Surrogate-model predictions

monoclinic hafnium oxide (No. 14), carbon–vacancy pair moving on the oxygen sublattice, 2- charge state
functional: ML-estimated r2SCAN
migration barrier: 3.29 eV

4H-silicon carbide, selenium-nitrogen pair (Se_C–N_i)
functional: ML-HSE06
binding energy (positive if they attract) (Fermi level at the conduction band's bottom): 0.44 eV